Learned estimates of DFT results (not calculations):

interface between Ta (110) and Pt<sub>2</sub>Si (101) (ThH2 structure) by ML-r2SCAN+rVV10 (remark: this method failed a lab check) => interface separation energy 4.08 J/m^2
interface between Mg (0001) and Zr-ended Zr<sub>2</sub>SnC (0001) (211 MAX structure) by ML-r2SCAN+rVV10 (remark: this method failed a lab check) => interface separation energy 2.53 J/m^2
interface between TiAl (101) and MoN-ended MoN (11−20) (δ-MoN structure) by ML-r2SCAN+rVV10 (remark: this method failed a lab check) => interface separation energy 4.06 J/m^2
interface between Fe (110) and LiF (110) (rock salt structure) by ML-r2SCAN+rVV10 (remark: this method failed a lab check) => interface separation energy 0.72 J/m^2
interface between Ir (001) and MoN (0001) (δ-MoN structure) by ML-r2SCAN+rVV10 (remark: this method failed a lab check) => interface separation energy 4.10 J/m^2
interface between Pd (111) and Zr-ended Zr<sub>2</sub>SnC (0001) (211 MAX structure) by ML-r2SCAN+rVV10 (remark: this method failed a lab check) => interface separation energy 5.37 J/m^2
interface between Bi (0001) and SnO2-ended BaSnO<sub>3</sub> (001) (cubic perovskite structure) by ML-r2SCAN+rVV10 (remark: this method failed a lab check) => interface separation energy 0.65 J/m^2
interface between Ru (0001) and MgF<sub>2</sub> (100) (rutile structure) by ML-r2SCAN+rVV10 (remark: this method failed a lab check) => interface separation energy 0.50 J/m^2
interface between Na (110) and Ca-ended CaTiO<sub>3</sub> (010) (orthorhombic perovskite structure) by ML-r2SCAN+rVV10 (remark: this method failed a lab check) => interface separation energy 0.56 J/m^2
interface between TiN (001) and KMgF<sub>3</sub> (110) (cubic perovskite structure) by ML-r2SCAN+rVV10 (remark: this method failed a lab check) => interface separation energy 0.63 J/m^2
interface between Ag (001) and MoC (10−11) (tungsten carbide structure) by ML-r2SCAN+rVV10 (remark: this method failed a lab check) => interface separation energy 2.33 J/m^2
interface between Cr (110) and ZnO (10−10) (wurtzite structure) by ML-r2SCAN+rVV10 (remark: this method failed a lab check) => interface separation energy 2.34 J/m^2
interface between Os (0001) and LaAlO<sub>3</sub> (10−14) (rhombohedral perovskite structure) by ML-r2SCAN+rVV10 (remark: this method failed a lab check) => interface separation energy 1.43 J/m^2
interface between La (001) and LaB<sub>6</sub> (111) (calcium hexaboride structure) by ML-r2SCAN+rVV10 (remark: this method failed a lab check) => interface separation energy 1.99 J/m^2
interface between Cr (110) and ScN (001) (rock salt structure) by ML-r2SCAN+rVV10 (remark: this method failed a lab check) => interface separation energy 1.93 J/m^2
interface between Pb (001) and Na<sub>2</sub>O (110) (antifluorite structure) by ML-r2SCAN+rVV10 (remark: this method failed a lab check) => interface separation energy 0.70 J/m^2
interface between Ag (001) and NiSi (210) (MnP structure) by ML-r2SCAN+rVV10 (remark: this method failed a lab check) => interface separation energy 2.24 J/m^2
interface between Hf (0001) and AlF<sub>3</sub> (10−10) (rhombohedral trifluoride structure) by ML-r2SCAN+rVV10 (remark: this method failed a lab check) => interface separation energy 1.24 J/m^2
interface between Pt<sub>3</sub>Sn (111) and Ta<sub>2</sub>O<sub>5</sub> (110) (B-type pentoxide structure) by ML-r2SCAN+rVV10 (remark: this method failed a lab check) => interface separation energy 1.05 J/m^2
interface between Rh (001) and B-ended HfB<sub>2</sub> (0001) (aluminium diboride structure) by ML-r2SCAN+rVV10 (remark: this method failed a lab check) => interface separation energy 5.68 J/m^2
Pt3Sn(111) on AlF3(10−10) (rhombohedral trifluoride structure) by ML-r2SCAN+rVV10 (remark: this method failed a lab check) => interface separation energy 0.23 J/m^2
interface between Al (001) and VB (101) (CrB structure) by ML-r2SCAN+rVV10 (remark: this method failed a lab check) => interface separation energy 3.38 J/m^2
interface between Ag (001) and Ti-ended Ti<sub>3</sub>SiC<sub>2</sub> (0001) (312 MAX structure) by ML-r2SCAN+rVV10 (remark: this method failed a lab check) => interface separation energy 3.20 J/m^2
interface between CuAu (101) and Li<sub>2</sub>O (110) (antifluorite structure) by ML-r2SCAN+rVV10 (remark: this method failed a lab check) => interface separation energy 1.01 J/m^2
Cu(001) on Mo2C(101) (ζ-Fe2N structure) by ML-r2SCAN+rVV10 (remark: this method failed a lab check) => interface separation energy 3.38 J/m^2
interface between Pt<sub>3</sub>Sn (111) and N-ended Ta<sub>2</sub>N (0001) (ε-Fe2N structure) by ML-r2SCAN+rVV10 (remark: this method failed a lab check) => interface separation energy 1.71 J/m^2
Ir(001) on In2O3(0001) (corundum structure) by ML-r2SCAN+rVV10 (remark: this method failed a lab check) => interface separation energy 1.65 J/m^2
interface between Cd (0001) and PbF<sub>2</sub> (111) (fluorite structure) by ML-r2SCAN+rVV10 (remark: this method failed a lab check) => interface separation energy 0.42 J/m^2
interface between Cu<sub>3</sub>Au (111) and HfC (110) (rock salt structure) by ML-r2SCAN+rVV10 (remark: this method failed a lab check) => interface separation energy 3.44 J/m^2
interface between Nb (110) and La<sub>2</sub>O<sub>3</sub> (0001) (A-type sesquioxide structure) by ML-r2SCAN+rVV10 (remark: this method failed a lab check) => interface separation energy 1.61 J/m^2
interface between Pb (001) and B-ended AlB<sub>2</sub> (0001) (aluminium diboride structure) by ML-r2SCAN+rVV10 (remark: this method failed a lab check) => interface separation energy 1.27 J/m^2
interface between Pt (111) and YF<sub>3</sub> (111) (β-YF3 structure) by ML-r2SCAN+rVV10 (remark: this method failed a lab check) => interface separation energy 0.58 J/m^2